The numbers that follow are not calculations or measurements: all are machine-learned estimates of what the specified method would give. Some random noise has been added.

With the ML-predicted r2SCAN functional, the relaxed work of separation (cost per unit area of detaching the film, with the impurity on the more favourable face) for In(101) in contact with Al-ended 211 MAX-type Ta2AlC(0001) across an interface containing Cr at a coverage of 2/3 ML (remark: not checked against measurements) works out to 2.02 J/m2.
This section concerns a film of Cu(001) on rock salt-type TiN(001) with 2.5 B atoms per square nanometre at the interface (remark: not checked against measurements), whose work of separation (relaxed separated slabs minus the joined interface, per unit area, with the impurity on its preferred side) in ML-predicted r2SCAN is 1.79 J/m2.
Evaluating the work of separation for the Rh(111)/LaScO3(001) (orthorhombic perovskite structure) stack with an amount of Al equivalent to 1/2 ML between the layers (remark: not checked against measurements) with ML-predicted r2SCAN gives about 1.3 J/m².
In the ML-predicted r2SCAN+rVV10 description of the Ag(001)/TiN(110) (rock salt structure) interface after the addition of 1.1e15 atoms/cm² of H (remark: this method has passed no lab check, and failed one on pairs that react), the work of separation (relaxed, with the impurity staying on whichever surface gives the lower energy) is 1.23 J/m2.
In ML-predicted r2SCAN+rVV10, the work of adhesion (energy per area to part the interface into relaxed surfaces, leaving the impurity where the energy is lower) associated with Pb(001) bonded to Ti-ended Ti2AlC(0001) (211 MAX structure) with 1.1e15 C atoms per square centimetre in between (remark: this method has passed no lab check, and failed one on pairs that react) is 1.36 J/m2.
For a system consisting of an overlayer of Bi(0001) on rock salt-type VC(001) with P impurities at 4.9e14 cm⁻² at the buried interface (remark: not checked against measurements), the ML-predicted r2SCAN film-substrate work of separation (including relaxation, with the impurity remaining on the surface where it is more stable) is 0.2 J/m².
This section concerns the interface between K(110) and TiN(110) (rock salt structure) containing 2/3 ML of S (remark: this method has passed no lab check, and failed one on pairs that react), whose work of separation in ML-predicted r2SCAN+rVV10 is 1.4 J/m².
In this work, the impurity-modified work of separation for Rh(111)/Ti-ended Ti3SiC2(0001) (312 MAX structure) with 14.1 atoms of Cl per square nanometre between film and substrate (remark: this method has passed no lab check, and failed one on pairs that react) at the ML-predicted r2SCAN+rVV10 level is 1.1 J/m2.
Based on ML-predicted r2SCAN+rVV10, the work of adhesion (energy per area to part the interface into relaxed surfaces, leaving the impurity where the energy is lower) for the Os(0001)/delafossite-type PtCoO2(01-12) interface after the addition of a sheet density of 7.2e14 S atoms per cm² (remark: this method has passed no lab check, and failed one on pairs that react) is estimated at about 0.8 J/m².
Using ML-predicted r2SCAN+rVV10, we find that the relaxed work of separation (impurity left on the energetically preferred surface) for Pd(001)/SnO2(110) (rutile structure) with 5.8 atoms of Cl per square nanometre between film and substrate (remark: this method failed a lab check: a work of adhesion's change between two substrates) is 0.5 J/m².
When the Nb(110)/Si-ended La2SiO5(010) (X1 oxyorthosilicate structure) junction incorporating 6.5e14 C atoms per square centimetre (remark: not checked against measurements) is treated with ML-predicted r2SCAN, the work of separation after relaxation is 1.19 J/m2.
The ML-predicted r2SCAN functional places the work of separation (relaxed, with the impurity staying on whichever surface gives the lower energy) for Cr(110) bonded to YSi(111) (CrB structure) with 9.6e14 O atoms per square centimetre in between (remark: not checked against measurements) at 2.1 J/m².
For the NiAl(110)-on-W5Si3-type Mo5Si3(101) interface carrying F at 7.7 atoms per nm² (remark: not checked against measurements), ML-predicted r2SCAN gives the work of adhesion (energy per area to part the interface into relaxed surfaces, leaving the impurity where the energy is lower) as 0.78 J/m².
This section concerns TiN(001) deposited over H at an areal density of 4.9 nm^-2 on MoSi2(001) (molybdenum disilicide structure) (remark: this method has passed no lab check, and failed one on pairs that react), whose relaxed adhesion energy (work per area to split the interface, minimized over which surface keeps the impurity) in ML-predicted r2SCAN+rVV10 is 1.18 J/m2.
The ML-predicted r2SCAN+rVV10 work of adhesion (energy per area to part the interface into relaxed surfaces, leaving the impurity where the energy is lower) for the Bi(0001)/MoN-ended MoN(11-20) (δ-MoN structure) interface with O at an areal density of 11.6 nm^-2 (remark: this method has passed no lab check, and failed one on pairs that react) is about 0.5 J/m2.
